Learned estimates of DFT results for possibly hypothetical materials (not calculations).

When Na2BeMn2O6 [C2/m] is calculated with ML-r2SCAN+U, the electron effective mass is 3.3 m_e. When Zn9O2S7 [P21] is calculated with ML-HSE06 with spin-orbit coupling where it matters, over all directions, the electron effective mass is 0.229 m_e. We ran ML-r²SCAN on SrZr(IO3)6 [P-1, no. 2] and found that its electron effective mass is 1.92 m_e. When BaCaMnSe3 [Cmcm, no. 63] is calculated with ML-r2SCAN+rVV10, the electron effective mass is 0.61 m_e. We ran ML-r²SCAN on K3TeF [Pm-3m, no. 221] and found that its electron effective mass is 0.32 m_e. When SrCa(CO3)2 [P2_1/m, no. 11] is calculated with ML-r²SCAN, the electron effective mass is 1.84 m_e. We ran ML-r²SCAN on Sn2PPtF13 [P3m1, no. 156] and found that its electron effective mass is 4.6 m_e. We ran ML-r²SCAN on Mg4FeNiBiO10 [R3, no. 146] and found that its electron effective mass is 2.31 m_e.